Surrogate-model predictions

We ran ML-estimated r²SCAN+rVV10 on the orthorhombic CrB(010)/tetragonal AlGaAs2(100) [zincblende (110)] interface (remark: this method failed a lab check: work of separation) and found that its work of separation is 2.86 J/m².

When the α-V3S(110)/hexagonal Mo2GaC(0001) interface is calculated with ML-estimated r²SCAN+rVV10, the work of separation is 4.15 J/m².

We ran ML-estimated r²SCAN+rVV10 on P6/mmm NdGa2(0001) on I4/mcm CuAl2(110) and found that its work of separation is 2.56 J/m².

We ran ML-estimated r²SCAN+rVV10 on the monoclinic Pd7Se2(001)/rhombohedral La2GeI2(0001) interface (remark: this method failed a lab check: work of separation) and found that its work of separation is 0.48 J/m².